# Values estimated by a neural network for known or invented materials

With ML-HSE06 with spin–orbit coupling, we obtain for the In0.1875Ga0.8125As0.125Sb0.875/GaAs0.8125P0.1875 interface, strained to GaAs (001) (remark: this method failed a lab check) a hole barrier from the first layer into the second of 1.2 eV.
Calculations on Sr3AlBi3 in Cmce with ML-r2SCAN+rVV10 yield a bulk modulus of 34 GPa.
With ML-DFT (r2SCAN), we obtain for Bi solute in W at 850 K a free energy of segregation to grain boundaries of -2.3 eV.
With ML-r2SCAN+rVV10, we obtain for AlRuSb in F-43m an estimated band gap of 0.0 eV.
Calculations on Na2FeIn3Te6 in R-3m with ML-r2SCAN+rVV10 yield an estimated band gap of 0.0 eV.
With ML-DFT (r2SCAN), we obtain for NbReBi3O9 in P-3m1 a shear modulus of 54 GPa.
Calculations on the 3C-SiC/amorphous Zn0.7Hf0.3O2 interface with ML-r2SCAN with hybrid band edges (remark: a learned potential made the glass; this method failed a lab check) yield an electron barrier of 1.1 eV.
Calculations on the NbN (100)–1L-MoSSe (Se side down) interface with ML-r2SCAN+rVV10 yield a unrelaxed work of separation of 0.9 J/m².
With ML-DFT (r2SCAN), we obtain for the (103) surface of CaYO2 in P4/nmm a work function of 2.9 eV.
With ML-DFT (r2SCAN), we obtain for the 3C-SiC (110)/Sm interface an interface energy of 1.0 J/m².
Calculations on the In0.4375Ga0.5625As/MgS interface, strained to Ge (110) with ML-HSE06 with spin–orbit coupling (remark: this method failed a lab check) yield an electron barrier from the first layer into the second of 0.9 eV.
With ML-DFT (r2SCAN), we obtain for Y3CoGe2 in Cmmm a plasma frequency of 2.1 eV.